Estimated by a model fitted to DFT

Ge(i)^0 in ZnO (wurtzite) was studied in ML-estimated r2SCAN, where its migration barrier equals 0.76 eV.

Boron migration by the interstitial mechanism in GeO2 (space group P3121) (α-quartz, charge +3) was studied in estimated r2SCAN, where its migration barrier equals 0.91 eV.

Within estimated r2SCAN, substitutional La on the Zn sublattice diffusing with a Zn vacancy carrying total charge -1 in ZnS (space group F-43m) (zinc-blende) is found to have a kinetic barrier to long-range diffusion of 1.77 eV.

Interstitial Ar atoms in charge state 0 in Hf0.5Zr0.5O2 in hafnia's polar orthorhombic form, with Hf and Zr in alternate (001) planes was studied in ML-predicted r2SCAN, where its long-range migration barrier equals 1.5 eV.

Migration of interstitial P in WSe2 (space group P63/mmc) (bulk 2H, charge -1) was studied in ML-predicted HSE06, where its diffusion barrier equals 1.09 eV.

O interstitial in TiSi2 (C54) was studied in ML-predicted r2SCAN, where its hopping barrier for long-range diffusion equals 0.97 eV.

Within ML-predicted r2SCAN, vacancy-assisted Co on Si sites (with V_Si) in NiSi2 (fluorite-type) is found to have a hopping barrier for long-range diffusion of 1.8 eV.

Within surrogate r2SCAN, diffusing Pd interstitials with charge 0 in zinc-blende BAs is found to have a migration enthalpy of 1.11 eV.